These calculated values have been blurred a little, so none is exact.

Approximate hybrid DFT (HSE06) | the V_Al-C_Al complex in alpha-Al2O3 (remark: C_Al–v_Al(-3) may not be converged) | (2-/3-) CTL below the CBM | about 1.8 eV
The table lists the approximate hybrid DFT (HSE06) (0/2-) CTL below the CBM for the H_i-N_O complex in theta-Al2O3 as about 0.63 eV.
The short answer is that the approximate hybrid DFT (HSE06) (+/0) CTL below the CBM for the Li_i-In_Hf complex in m-HfO2 is about 5.4 eV.
Here the (+/0) CTL below the CBM for the F_i-Hf_Zr complex in monoclinic ZrO2 (#14) (remark: Hf_Zr–F_i(+1) can rearrange into a lower defect; Hf_Zr–F_i can rearrange into a lower defect) is given by approximate hybrid DFT (HSE06) as 4.60 eV.
The (+/0) CTL below the CBM that approximate hybrid DFT (HSE06) assigns to the V_P-V_In complex in InP is about 0.95 eV.
The table lists the approximate hybrid DFT (HSE06) (0/-) CTL below the CBM for Ge on Si's site next to Pt on Si's site in diamond cubic Si (Fd-3m) as 0.0 eV.
In the approximate hybrid DFT (HSE06) description of the V_C-As_C complex in diamond (C), the (0/-) CTL below the CBM is 3.70 eV.
For the Sr_La-N_O complex in hexagonal La2O3 (remark: N_O–Sr_La(+6) may not be converged; the host may rearrange around N_O–Sr_La(+4); N_O–Sr_La(+4) may not be converged), approximate hybrid DFT (HSE06) gives the (6+/4+) CTL below the CBM as 4.87 eV.
The approximate hybrid DFT (HSE06) (2+/0) CTL below the CBM for the S_N-O_N complex in AlN is 0.69 eV.
In the case of the V_O-Fe_Ti complex in tetragonal SrTiO3 (#140) (remark: sensitive to the host's soft mode; the perfect host can distort, which the reference lacks), the (3+/2+) CTL below the CBM from approximate hybrid DFT (HSE06) is about 3.38 eV.
In the approximate hybrid DFT (HSE06) description of the P_Si-Hf_Si complex in beta-Si3N4 (remark: some electrons of Hf_Si–P_Si(-5) may be the host's own; Hf_Si–P_Si(-5) may not be converged), the (3-/5-) CTL below the CBM is 0.17 eV.
We consider B on Si's site next to P on Si's site in beta-Si3N4 (P63/m), for which the approximate hybrid DFT (HSE06) (0/2-) CTL below the CBM is about 1.12 eV.
